Output of a DFT surrogate for materials that may not exist (not calculations).

amorphous Sn3Te97 | ML-r²SCAN+rVV10 (remark: a learned potential made the glass) | energy of formation ΔE$_f$ 0.11 eV atom⁻¹
amorphous Al59Ti23Co18 oxide | ML-r²SCAN+rVV10 (remark: a learned potential made the glass) | energy of formation ΔE$_f$ -3.04 eV atom⁻¹
amorphous As8Te67Se25 | ML-r²SCAN+rVV10 (remark: a learned potential made the glass) | energy of formation ΔE$_f$ 0.10 eV atom⁻¹
glassy B$_2$O$_3$–SiO$_2$–Na$_2$O (29.9 mol% B$_2$O$_3$, 50.7 mol% SiO$_2$, 19.4 mol% Na$_2$O) | ML-r²SCAN+rVV10 (remark: a learned potential made the glass) | energy of formation ΔE$_f$ -2.66 eV atom⁻¹
glassy Li$_2$O–La$_2$O$_3$ (85 mol% Li$_2$O, 15 mol% La$_2$O$_3$) | ML-r²SCAN+rVV10 (remark: a learned potential made the glass) | energy of formation ΔE$_f$ -2.46 eV atom⁻¹
amorphous Si57Fe43 oxide | ML-r²SCAN+rVV10 (remark: a learned potential made the glass) | energy of formation ΔE$_f$ -2.66 eV atom⁻¹
glassy Ga$_2$O$_3$–SnO$_2$–BaO (28.2 mol% Ga$_2$O$_3$, 42.3 mol% SnO$_2$, 29.5 mol% BaO) | ML-r²SCAN+rVV10 (remark: a learned potential made the glass) | energy of formation ΔE$_f$ -2.14 eV atom⁻¹
glassy HfO$_2$–Al$_2$O$_3$–ZrO$_2$ (93.8 mol% HfO$_2$, 3.1 mol% Al$_2$O$_3$, 3.1 mol% ZrO$_2$) | ML-r²SCAN+rVV10 (remark: a learned potential made the glass) | energy of formation ΔE$_f$ -3.71 eV atom⁻¹
glassy W$_{81}$Ti$_{13}$N$_6$ (at.%) | ML-r²SCAN (remark: a learned potential made the glass) | energy of formation ΔE$_f$ 0.25 eV atom⁻¹
glassy BaO–ZrO$_2$–TiO$_2$ (73 mol% BaO, 18 mol% ZrO$_2$, 9 mol% TiO$_2$) | ML-r²SCAN+rVV10 (remark: a learned potential made the glass) | energy of formation ΔE$_f$ -3.20 eV atom⁻¹
a-Co$_{61}$Zr$_{10}$Si$_{24}$B$_5$ (at.%) | ML-r²SCAN (remark: a learned potential made the glass) | energy of formation ΔE$_f$ -0.24 eV atom⁻¹
amorphous Mo10In9Te81 | ML-r²SCAN+rVV10 (remark: a learned potential made the glass) | energy of formation ΔE$_f$ -0.06 eV atom⁻¹
amorphous Si92N8 at 2.013 g/cm³ | ML-r²SCAN+rVV10 (remark: a learned potential made the glass) | energy of formation ΔE$_f$ 0.22 eV atom⁻¹
amorphous Ca73La18W9 | ML-r²SCAN (remark: a learned potential made the glass) | energy of formation ΔE$_f$ 0.18 eV atom⁻¹
glassy As$_{13}$Se$_{87}$ (at.%) | ML-r²SCAN+rVV10 (remark: a learned potential made the glass) | energy of formation ΔE$_f$ 0.06 eV atom⁻¹
glassy Ta$_2$O$_5$–Al$_2$O$_3$–TiO$_2$ (48.2 mol% Ta$_2$O$_5$, 27.2 mol% Al$_2$O$_3$, 24.6 mol% TiO$_2$) | ML-r²SCAN+rVV10 (remark: a learned potential made the glass) | energy of formation ΔE$_f$ -3.11 eV atom⁻¹
glassy Si$_7$As$_{24}$Te$_{41}$Se$_{28}$ (at.%) | ML-r²SCAN+rVV10 (remark: a learned potential made the glass) | energy of formation ΔE$_f$ 0.00 eV atom⁻¹
glassy HfO$_2$–ZrO$_2$–SiO$_2$–BaO (48 mol% HfO$_2$, 20 mol% ZrO$_2$, 17 mol% SiO$_2$, 15 mol% BaO) | ML-r²SCAN+rVV10 (remark: a learned potential made the glass) | energy of formation ΔE$_f$ -3.54 eV atom⁻¹
glassy Nb$_2$O$_5$–In$_2$O$_3$–Al$_2$O$_3$–WO$_3$ (60.2 mol% Nb$_2$O$_5$, 13.9 mol% In$_2$O$_3$, 11.1 mol% Al$_2$O$_3$, 14.8 mol% WO$_3$) | ML-r²SCAN+rVV10 (remark: a learned potential made the glass) | energy of formation ΔE$_f$ -2.71 eV atom⁻¹
amorphous Ta41Zr35Hf24 oxide | ML-r²SCAN+rVV10 (remark: a learned potential made the glass) | energy of formation ΔE$_f$ -3.40 eV atom⁻¹
glassy Si$_{52}$N$_{16}$O$_{32}$ (at.%, ρ = 2.425 g/cm³) | ML-r²SCAN+rVV10 (remark: a learned potential made the glass) | energy of formation ΔE$_f$ -1.34 eV atom⁻¹
amorphous Al60Mo21Zr19 oxide | ML-r²SCAN+rVV10 (remark: a learned potential made the glass) | energy of formation ΔE$_f$ -3.05 eV atom⁻¹
amorphous Mn87P10Si3 | ML-r²SCAN (remark: a learned potential made the glass) | energy of formation ΔE$_f$ 0.02 eV atom⁻¹
glassy C$_{56}$Si$_{33}$N$_{11}$ (ρ = 2.708 g/cm³) | ML-r²SCAN+rVV10 (remark: a learned potential made the glass) | energy of formation ΔE$_f$ 0.19 eV atom⁻¹